Estimated by a model fitted to DFT

formula & symmetry & system & theory & remark & result \\
\hline
Si3N4 & - & mobile interstitial C in the +2 charge state, β-phase & ML-r2SCAN & - & rate-limiting migration barrier 1.02 eV \\
theta-Al2O3 & - & substitutional Sr on the Al site directly beside Li substituting for Al & ML-estimated HSE06 & - & pair binding energy (Li_Al(0) + Sr_Al(0) → Li_Al–Sr_Al(0)) 1.82 eV \\
rhombohedral LaAlO3 & R-3c & complex of Li at a site normally held by La and the Ta_La substitutional defect at nearest-neighbour separation & ML-estimated HSE06 & - & complex binding energy for total charge +1 0.63 eV \\
SiO2 & P3221 & migration of interstitial Bi, α-quartz, charge +1 & ML-HSE06 & - & migration barrier 0.59 eV \\
InGaZnO4 & P2/m & Mg on the Zn sublattice paired with substitutional Hf on the Zn site at nearest-neighbour distance, an ordered alloy & ML-estimated HSE06 & - & binding energy (attraction positive) for Hf_Zn(+2) + Mg_Zn(0) → Hf_Zn–Mg_Zn(+2) 0.08 eV \\
wurtzite GaN & - & Cl on N's site next to interstitial Ni & ML-estimated HSE06 & shallow levels aren't counted & +4/+3 transition level relative to the CBM (downward) 3.13 eV \\
TiO2 & P42/mnm & Sb_int with charge -1, rutile & surrogate HSE06 & - & hopping barrier for long-range diffusion 1.09 eV \\
tetragonal ZrO2 & - & -6 state of Mg_Zr–V_Zr pair & ML-r2SCAN & - & migration barrier 2.57 eV \\